Estimated by a model fitted to DFT

## c-BN(100)/RbF(100)
ML-r2SCAN+rVV10 results
work of separation: 0.64 J/m²

## Rh(110)/TaRu(111)
ML-r2SCAN+rVV10 results
work of separation: 6.44 J/m²

## Cr2AlC(0001)/TiIr3(110)
ML-r2SCAN+rVV10 results
work of separation: 5.54 J/m²

## Pm-3m TmAu(110) on Fm-3m PbF2(111)
ML-r2SCAN+rVV10 results
remark: this method failed a lab check: work of separation
work of separation: 1.61 J/m²

## Gd2BiO2(001)/CaUO4(01-12)
ML-r2SCAN+rVV10 results
remark: this method failed a lab check: work of separation
work of separation: 2.73 J/m²

## Ca2Al2O5(010)/NiSi3P4(102)
ML-r2SCAN+rVV10 results
work of separation: 1.61 J/m²

## Be(0001) on top of CoO-ended PtCoO2(01−11) (delafossite structure)
ML-r2SCAN+rVV10 results
remark: this method has passed no lab check, and failed one on pairs that react
work of separation: 2.53 J/m²

## MgIn2S4(100)/K2S(110)
ML-r2SCAN+rVV10 results
work of separation: 0.64 J/m²